{"compound": "Ga4GeO8", "space_group": "C2/m", "system": "F substitutional on O (F_O)", "method": "ML-HSE06", "remark": "further charges may be stable", "(+/0) thermodynamic transition level above the valence band edge [eV]": 4.25}
{"compound": "KAuO2", "space_group": "Cmcm", "system": "vacancy on the O sublattice (V_O)", "method": "ML-HSE06", "remark": "further charges may be stable", "(+/0) thermodynamic transition level above the valence band edge [eV]": 0.80}
{"compound": "MgGa2TeSe2S", "space_group": "Cc", "system": "Mg self-interstitial (Mg_i)", "method": "ML-HSE06", "remark": "further charges may be stable", "(+/0) thermodynamic transition level above the valence band edge [eV]": 2.23}
{"compound": "Fr2Rh3S4", "space_group": "Fmmm", "system": "Fe substitutional on Rh (Fe_Rh)", "method": "ML-DD-RSH-CAM", "remark": "further charges may be stable", "(+/0) thermodynamic transition level above the valence band edge [eV]": 0.48}
{"compound": "cubic Ni3B7O13Br boracite", "system": "vacancy on the O sublattice (V_O)", "method": "ML-r2SCAN with HSE06 band edges", "remark": "further charges may be stable", "(+/0) thermodynamic transition level above the valence band edge [eV]": 2.83}
{"compound": "PtN2Se2", "space_group": "C2/m", "system": "vacancy on the Se sublattice (V_Se)", "method": "ML-r2SCAN+rVV10 with HSE06 band edges", "remark": "further charges may be stable", "(+/0) thermodynamic transition level above the valence band edge [eV]": 0.54}
{"compound": "NaLi11Ag6BiSb5", "space_group": "P-4m2", "system": "Sb vacancy", "method": "ML-r2SCAN with HSE06 band edges", "remark": "further charges may be stable", "(+/0) thermodynamic transition level above the valence band edge [eV]": 0.45}
{"compound": "Cs2Rb2La3BiS8", "space_group": "R-3m", "system": "interstitial S", "method": "ML-HSE06", "remark": "further charges may be stable", "(+/0) thermodynamic transition level above the valence band edge [eV]": 0.52}
{"compound": "C8H4F3N", "space_group": "P2_1/c", "system": "vacancy on the N sublattice (V_N)", "method": "ML-r2SCAN+rVV10 with HSE06 band edges", "remark": "further charges may be stable", "(+/0) thermodynamic transition level above the valence band edge [eV]": 0.95}
{"compound": "Sr4CaO5", "space_group": "I4/m", "system": "La substitutional on Sr (La_Sr)", "method": "ML-DD-RSH-CAM", "remark": "further charges may be stable", "(+/0) thermodynamic transition level above the valence band edge [eV]": 6.37}
{"compound": "Gd2Ti4O11", "space_group": "Cm", "system": "vacancy on the O sublattice (V_O)", "method": "ML-r2SCAN with HSE06 band edges", "remark": "further charges may be stable", "(+/0) thermodynamic transition level above the valence band edge [eV]": 4.06}
{"compound": "ScN", "space_group": "Fm-3m", "system": "interstitial H", "method": "ML-HSE06", "remark": "further charges may be stable", "(+/0) thermodynamic transition level above the valence band edge [eV]": 0.91}
{"compound": "In2GeTe4", "space_group": "I4/m", "system": "Te-on-In antisite (Te_In)", "method": "ML-r2SCAN with HSE06 band edges", "remark": "further charges may be stable", "(+/0) thermodynamic transition level above the valence band edge [eV]": 0.49}
{"compound": "CdSe", "space_group": "F-43m", "system": "F on Se's site", "method": "ML-DD-RSH-CAM", "remark": "further charges may be stable", "(+/0) thermodynamic transition level above the valence band edge [eV]": 2.02}
{"compound": "AsCa2C3H", "space_group": "P4/mbm", "system": "vacancy on the H sublattice (V_H)", "method": "ML-r2SCAN with HSE06 band edges", "remark": "further charges may be stable", "(+/0) thermodynamic transition level above the valence band edge [eV]": 0.44}
{"compound": "SrCuScSe3", "space_group": "P2_1/m", "system": "La substitutional on Sr (La_Sr)", "method": "ML-r2SCAN with HSE06 band edges", "remark": "further charges may be stable", "(+/0) thermodynamic transition level above the valence band edge [eV]": 1.27}
{"compound": "BaHgS2", "space_group": "Pmc2_1", "system": "S self-interstitial (S_i)", "method": "ML-r2SCAN+rVV10 with HSE06 band edges", "remark": "further charges may be stable", "(+/0) thermodynamic transition level above the valence band edge [eV]": 0.56}
{"compound": "InGeSe3", "space_group": "R-3", "system": "Se-on-Ge antisite (Se_Ge)", "method": "ML-r2SCAN with HSE06 band edges", "remark": "further charges may be stable", "(+/0) thermodynamic transition level above the valence band edge [eV]": 0.56}
{"compound": "CsSeThN", "space_group": "Pnma", "system": "interstitial H", "method": "ML-HSE06", "remark": "further charges may be stable", "(+/0) thermodynamic transition level above the valence band edge [eV]": 2.16}
{"compound": "YNbO4", "space_group": "P2/c", "system": "vacancy on the O sublattice (V_O)", "method": "ML-r2SCAN with HSE06 band edges", "remark": "further charges may be stable", "(+/0) thermodynamic transition level above the valence band edge [eV]": 3.78}
{"compound": "Al3GaSe6", "space_group": "Cmc21", "system": "Se vacancy", "method": "ML-DD-RSH-CAM", "remark": "further charges may be stable", "(+/0) thermodynamic transition level above the valence band edge [eV]": 1.65}
{"compound": "Na8Pd4TeS7", "space_group": "Pm", "system": "Pd self-interstitial (Pd_i)", "method": "ML-r2SCAN+rVV10 with HSE06 band edges", "remark": "further charges may be stable", "(+/0) thermodynamic transition level above the valence band edge [eV]": 0.63}
{"compound": "Sr4Ga2HfWO12", "space_group": "P4/m", "system": "W vacancy", "method": "ML-r2SCAN with HSE06 band edges", "remark": "further charges may be stable", "(+/0) thermodynamic transition level above the valence band edge [eV]": 1.54}
{"compound": "La2ScAlO6", "space_group": "P21/c", "system": "Cr on Al's site", "method": "ML-r2SCAN with HSE06 band edges", "remark": "further charges may be stable", "(+/0) thermodynamic transition level above the valence band edge [eV]": 1.71}
{"compound": "Ca2Ta2O7", "space_group": "C2/m", "system": "Ta self-interstitial (Ta_i)", "method": "ML-DD-RSH-CAM", "remark": "further charges may be stable", "(+/0) thermodynamic transition level above the valence band edge [eV]": 5.95}
{"compound": "yttrium aluminium monoclinic (Y4Al2O9)", "system": "N substitutional on O (N_O)", "method": "ML-HSE06", "remark": "further charges may be stable", "(+/0) thermodynamic transition level above the valence band edge [eV]": 2.17}
{"compound": "SrMg3SiN4", "space_group": "I4_1/a", "system": "O substitutional on N (O_N)", "method": "ML-r2SCAN with HSE06 band edges", "remark": "further charges may be stable", "(+/0) thermodynamic transition level above the valence band edge [eV]": 3.54}
{"compound": "BaSr2As2", "space_group": "P-3m1", "system": "Ho substitutional on Sr (Ho_Sr)", "method": "ML-HSE06", "remark": "further charges may be stable; 4f levels left out", "(+/0) thermodynamic transition level above the valence band edge [eV]": 2.01}
{"compound": "double perovskite Ba2InSbO6", "system": "Sn substitutional on In (Sn_In)", "method": "ML-HSE06", "remark": "further charges may be stable", "(+/0) thermodynamic transition level above the valence band edge [eV]": 2.65}
{"compound": "Ga2O3", "space_group": "R-3c", "system": "Sn substitutional on Ga (Sn_Ga)", "method": "ML-r2SCAN with HSE06 band edges", "remark": "further charges may be stable", "(+/0) thermodynamic transition level above the valence band edge [eV]": 4.59}
{"compound": "FePS", "space_group": "P2_1/c", "system": "O substitutional on S (O_S)", "method": "ML-r2SCAN with HSE06 band edges", "remark": "further charges may be stable", "(+/0) thermodynamic transition level above the valence band edge [eV]": 0.66}
{"compound": "Zr3N4", "space_group": "I-43d", "system": "C substitutional on N (C_N)", "method": "ML-r2SCAN with HSE06 band edges", "remark": "further charges may be stable", "(+/0) thermodynamic transition level above the valence band edge [eV]": 0.33}